cubic Sr₂CoHfO₆ (Fm3̄m) / ML-HSE06 hybrid DFT / clamped-ion dielectric permittivity ε(∞) 5.43
orthorhombic Sn₂SiO₆ (P2₁2₁2) / ML-HSE06 hybrid DFT / clamped-ion dielectric permittivity ε(∞) 3.63
monoclinic BaSnTaO₅ (C2/c) / ML-r2SCAN+U and HSE06 / clamped-ion dielectric permittivity ε(∞) 4.31
TeO3 (P4/n) / ML-r2SCAN meta-GGA / clamped-ion dielectric permittivity ε(∞) 3.98
rhombohedral MoN₃O₆ (R3̄) / ML-HSE06 hybrid DFT / clamped-ion dielectric permittivity ε(∞) 3.20
CaYGa3S7 (P21) / ML-HSE06 hybrid DFT / clamped-ion dielectric permittivity ε(∞) 5.16
triclinic ordered Ca₀.₅Sr₀.₅Ga₂O₄ (P1̄) / ML-r2SCAN meta-GGA / clamped-ion dielectric permittivity ε(∞) 3.16
orthorhombic CdSrS₂ (Pmc2₁) / ML-r2SCAN meta-GGA / clamped-ion dielectric permittivity ε(∞) 4.96
monoclinic BaTaBe₂Nb₂InN₈ (C2/c) / ML-r2SCAN meta-GGA / electronic part of the relative permittivity at the r²SCAN level 6.35
Sm2MoO6 (C2/c) / ML-HSE06, on the structure from r2SCAN+U / clamped-ion dielectric permittivity ε(∞) 4.21
monoclinic La₂GeS₄ (P2₁) / ML-HSE06 hybrid DFT / clamped-ion dielectric permittivity ε(∞) 6.98
triclinic Rb₄Sn₃PbF₁₂ (P1) / ML-HSE06 hybrid DFT / clamped-ion dielectric permittivity ε(∞) 2.57
CrCu2WO8 (P21/c) / ML-HSE06 hybrid DFT / clamped-ion dielectric permittivity ε(∞) 4.88
GePt7Se2S14 (R3m) / ML-HSE06, on the structure from r2SCANh / high-frequency dielectric constant (HSE06) 10.4
tetragonal WCuCdSiTe₄ (I4̄) / ML-r2SCAN meta-GGA / electronic part of the relative permittivity at the r²SCAN level 11.6
monoclinic Bi₃ScS₆ (P2₁/c) / ML-HSE06 hybrid DFT / clamped-ion dielectric permittivity ε(∞) 10.1